Surrogate-model predictions for known or invented materials (not simulated directly).

Ba2Fe2CuF13 (Cmce) by ML-HSE06 => estimated band gap 2.93 eV
Fd-3m LaRh2(110) on Fm-3m HfO2(111) by ML-r²SCAN+rVV10 with HSE06 band edges (remark: this method failed a lab check) => electron Schottky barrier 1.73 eV
amorphous C51Si24F25 at 2.383 g/cm³ by ML-r2SCAN (remark: a learned potential made the glass) => low-frequency dielectric constant 10.8
AuTe15As16 (I-43m, No. 217) by ML-r²SCAN+rVV10 => K0 28.6 GPa
Na2Ti4O9 (Cc) by ML-r²SCANh (remark: without LO-TO splitting) => highest phonon wavenumber at q = 0 (without LO–TO splitting) 929 cm⁻¹
amorphous Zr53La27Mo20 oxide by ML-r2SCAN (remark: a learned potential made the glass) => low-frequency dielectric constant 21.9
ordered Ga1.75Al0.25O3 (P-1, No. 2), substitutional B impurity at the Ga site (B(Ga)), optimal growth conditions for forming the defect by ML-r²SCAN with HSE06 band edges (remark: further charges may be stable) => ΔHf (EF = E_VBM + Eg/2) 0.70 eV
TiNbSn2 (C2, No. 5) by ML-r2SCAN => K0 116 GPa
(01-12)-oriented Ba3MoO6 surface (R-3, No. 148), from the bulk band edges by ML-r2SCAN => valence band maximum below the vacuum level 4.03 eV
Na5Ca2Al(PO4)4 (Cc, No. 9) by ML-r2SCAN => formation energy -2.75 eV per atom
(100)-oriented C18H9BO3 surface (C2/c, No. 15) by ML-r²SCAN+rVV10 => surface energy σ 0.09 J/m^2
orthorhombic Y3GaO6(110) on a M'-GdTaO4(001) substrate by ML-r²SCAN+rVV10 with HSE06 band edges (remark: 4f levels left out) => hole barrier from Y3GaO6 into GdTaO4 0.71 eV
(210)-oriented Mg2Ga2PN5 surface (Pna21, No. 33) by ML-r²SCAN+rVV10 => surface energy σ 1.98 J/m^2
Zr (P63/mmc), dilute Ni solute by ML-r2SCAN => solution enthalpy referenced to the pure solute element 0.60 eV
HfCe2N3 (P-3m1), (10-11) surface by ML-r2SCAN => work function Φ 2.40 eV
(10-10)-oriented ordered Cd0.75Zn0.25S surface (P63mc, No. 186) by ML-r²SCAN+rVV10 => valence band maximum below the vacuum level 6.18 eV
(110)-oriented Ir2Pd5 surface (C2/c, No. 15) by ML-r2SCAN => surface energy σ 1.90 J/m^2
(10-10)-oriented Sc8C2Se3F3 surface (P-3m1, No. 164) by an ML model of the study of adsorption in HSE06+D4 (starting from r²SCAN's structures) => ΔE_ads(CO) at the HSE06-D4 level -2.14 eV
(11-20)-oriented Na2SnGeI3Br3 surface (R3, No. 146) by ML-r²SCAN+rVV10 => surface energy σ 0.20 J/m^2
monolayer PdSe2 on Os(10-10) by ML-r²SCAN+rVV10 => work per unit area to rigidly separate the interface 4.60 J/m^2
Li2NiCuH6 (Fm-3m) by ML-r2SCAN => formation energy -0.20 eV per atom
InGaAs (In content 81.25%)/InAlAs (In content 18.75%) heterojunction, strained to InP0.5625Sb0.4375 (001) by ML-HSE06 + SOC (remark: this method failed a lab check) => electron barrier from In0.8125Ga0.1875As into In0.1875Al0.8125As 0.90 eV
cubic HoTl(110)/cubic ZnAl2O4(110) stack, coincidence cell 2 by ML-r²SCAN+rVV10 (remark: this method failed a lab check) => W_sep 2.39 J/m^2
CsLaMgTe3 (Cmcm, No. 63), substitutional Al impurity at the Mg site (Al(Mg)) by an ML model of the study of a defect (r²SCAN, against HSE06's band edges, with one trapped carrier's self-interaction removed) (remark: further charges may be stable) => E_form (mid-gap Fermi level, growth conditions favoring the defect) 0.02 eV
ScCoC2 (P4/nmm) by ML-r²SCAN+rVV10 => K0 219 GPa
HfTiSe4 bilayer by ML-r²SCAN+rVV10 (remark: this method failed a lab check) => work of separation W_sep 0.306 J/m^2
Sn (I41/amd, No. 141), single ruthenium impurity atom by ML-r2SCAN => solution enthalpy referenced to the pure solute element 0.96 eV
amorphous Y51Si30Sr19 oxide by ML-r2SCAN (remark: a learned potential made the glass) => estimated band gap (tail states included) 4.28 eV
LaY2Ga6 (P6/mmm, No. 191) by ML-r2SCAN => estimated band gap 0.00 eV
SrGa2O4 (P21/c), Fe on Ga's site by an ML model of the study of a defect (r²SCAN, against HSE06's band edges) (remark: further charges may be stable) => E_form (mid-gap Fermi level, growth conditions favoring the defect) 0.27 eV
Na3As (P63/mmc), (10-10) surface, from the bulk band edges by ML-r²SCAN+rVV10 => valence band maximum below the vacuum level 2.76 eV
La6MgAgIr (I-4m2, No. 119) by ML-r2SCAN => K0 38.1 GPa